# Predictions of a model fitted to DFT for known or invented materials

[ML-r2SCAN+rVV10 with HSE06 band edges] orthorhombic SrSi6N8(100) on a cubic BaSnO3(110) substrate, lattice match 3: valence-band edge of SrSi6N8 above that of BaSnO3 = 1.52 eV
[ML-HSE06] amorphous Si80La20 oxynitride with 18% N (remark: a learned potential made the glass): predicted electronic gap counting tail states = 4.73 eV
[ML-r²SCAN] Mg5Zn4Ca (space group P4/mmm): G-modulus = 25.8 GPa
[ML-r2SCAN+rVV10] W(110)/C54-structured TiSi2(010) (remark: this method failed a lab check): ideal work of separation (W_sep) = 4.47 J m-2